Predictions of a model fitted to DFT for real and hypothetical materials.

ML-r2SCAN with HSE06's shift run on Si16.9La11.8Zr3.6Sc3.6O64.1 glass (remark: a learned potential made the glass; this method failed a lab check) finished: predicted optical gap E_opt from Tauc extrapolation = 6.0 eV
ML-r²SCAN run on MoRu3 (space group Pmm2) finished: intrinsic resistivity at 300 K = 16 μΩ-cm
ML-r2SCANh run on Ba2Ra2Ti3GeO12 (space group R3m) (remark: without LO-TO splitting) finished: highest Γ-point phonon frequency = 774 cm^-1
ML-r²SCAN run on MoSr (space group P4/nmm), (001) face finished: E_vac − EF = 2.8 eV
ML-r²SCAN run on Zn4Ni10Pt3Rh8 (space group Immm) finished: predicted band-gap energy = 0.0 eV
ML-r²SCAN run on Tb4SnSe3 (space group I4/mmm) finished: shear modulus = 46 GPa
ML-r²SCAN run on Zn7Al (space group P21/m), (110) surface finished: specific surface energy = 0.7 J/m²
ML-HSE06 with spin–orbit coupling run on Zn0.4375Cd0.5625Se/Al0.25Ga0.75As0.6875Sb0.3125 heterostructure, (001) orientation, at the in-plane lattice constant of GaAs (remark: this method failed a lab check) finished: CBO (Al0.25Ga0.75As0.6875Sb0.3125 − Zn0.4375Cd0.5625Se) = 0.7 eV